These calculated values have been blurred a little, so none is exact.

Approximate r²SCAN | crystalline titanium/amorphous hafnium oxide, interfacial oxygen 2 nm⁻² (remark: a learned potential made the glass) | unrelaxed W_sep | 5.1 J/m²
The table lists the approximate r²SCAN energy change on moving from the main interface site to an interstitial site in the interface for H_i at the Al₀.₅Ga₀.₅As/GaAs(001) heterointerface (1.56×10¹⁴ per cm²) as about 0.0 eV.
The approximate r²SCAN result for the segregation energy per point defect of a Σ = 9 (114) CSL boundary in cobalt (second configuration) doped interstitially with C at both site 1 and site 3 is -0.65 eV.
With exchange and correlation described by approximate r²SCAN, the pair binding energy ((C(O)-Hᵢ)⁻¹ from C(O)⁰ + Hᵢ⁻¹, positive means attraction) for C on O's site next to interstitial H in α-quartz SiO2 (P3221) is about 4.5 eV.
The entry for the Br impurity in Cu at T = 750 K records the approximate r²SCAN Gibbs energy of GB segregation as about -1.1 eV.
Note on Sc on Hf's site next to a vacancy of O in monoclinic HfO2 (P21/c): pair binding energy ((Sc(Hf)-V(O))⁺¹ from Sc(Hf)⁻¹ + V(O)⁺², positive means attraction) with approximate r²SCAN is 0.98 eV.
In the approximate HSE description of Ge substituting for Ga or In at the In₀.₂₅Ga₀.₇₅As/GaAs(001) interface (1.56×10¹⁴ per cm²), the energy of segregation to the interface from within GaAs is about 0.01 eV.
Method: approximate r²SCAN+rVV10 with HSE06 band edges; property: CBM of PbTiO₃ relative to Bi₂GeTe₄; structure: a tetragonal lead titanate (100)/rhombohedral Bi₂GeTe₄(0001) junction; value: 1.51 eV.
The approximate HSE functional places the pair binding energy (neutral defects, positive means attraction) for Cd at the Ga position complexed with a missing Ga atom in wurtzite GaN (remark: Cd_Ga–v_Ga(0) can rearrange into a lower defect; the host may rearrange around Cd_Ga–v_Ga(0); Cd_Ga–v_Ga can rearrange into a lower defect) at about 1.74 eV.
What does approximate r²SCAN (Ansatz, unrelaxed, k points: 4) give for the energy of segregation from the bulk of the phosphorus dopant replacing silicon at site 1 of atomic plane 3 (coordinated by 4 Si) at the interface between silicon and amorphous Ti₀.₃₃Si₀.₆₇, sample 4? about -0.63 eV.
Entry for the gallium selenide/platinum dioxide vdW heterojunction: approximate r²SCAN+rVV10 with HSE06 band edges CBM of GaSe relative to PtO₂ = 1.21 eV.
Turning to Al at the Ge position complexed with a missing O atom in alpha-quartz GeO₂, the approximate HSE pair binding energy (EF at midgap, positive means attraction) amounts to 1.68 eV.
If you need the electron Schottky barrier for the yttrium monosilicide/silicon(001) metal-semiconductor junction, with segregated Cl (remark: this method failed its lab check), approximate r²SCAN with HSE06 band edges gives 0.06 eV.
Turning to cubic Ti₃InN(110) deposited on orthorhombic RuAl₂(001) (remark: this method failed a lab check: a barrier's change between two metals on one substrate), the approximate r²SCAN+rVV10 with HSE06 band edges electron Schottky barrier amounts to 1.00 eV.
The approximate r²SCAN E_form(vacancy) for Ge migration by the vacancy mechanism in Ir (Fm-3m, fcc, on Ir's site, paired with a vacancy of Ir) is 1.2 eV.
System: Be_Ge or Be_Si at the Ge/Si(110) interface (1.59×10¹⁴ per cm²); functional: approximate r²SCAN; segregation energy relative to bulk germanium: about 0.20 eV.
